Ni12AlB5 (Immm) by ML-DFT (r2SCAN) → incompressibility 245 GPa
SrSm2VO7 (Pnnm) by ML-DFT (r2SCAN) → incompressibility 97 GPa
Sr2Mg3H10 (C2/m) by ML-DFT (r2SCAN) → incompressibility 46 GPa
Hf6Rh7Sn16 (Fm-3m) by ML-DFT (PBEsol) → incompressibility 126 GPa
Hf4CaN3Bi (P3m1) by ML-DFT (r2SCAN) → incompressibility 139 GPa
Sr2VAu4Ge3 (P-4m2) by ML-DFT (r2SCAN) → incompressibility 83 GPa
Co5SbP (P4/mmm) by ML-DFT (r2SCAN) → incompressibility 181 GPa
Pr2Al3CoRu7C (Pmm2) by ML-DFT (r2SCAN) → incompressibility 170 GPa
C4H16I2O8S2Zn (C2/m) by ML-r2SCAN+rVV10 → incompressibility 15 GPa
CaMn2CdCo2O12 (P-1) by ML-DFT (r2SCAN) → incompressibility 105 GPa
CuGaGe (F-43m) by ML-DFT (r2SCAN) → incompressibility 92 GPa
BaTe2Co2Si2 (Immm) by ML-DFT (r2SCAN) → incompressibility 55 GPa